Estimates, from a fitted model

The ML-estimated formation enthalpy of Mg$_{9}$NdSb$_{7}$ (room temperature) is -0.51 eV per atom.
Sample: Nb$_{3.7}$Ge$_{0.3}$. Known ML-estimated melting temperature T_m: 2779 K.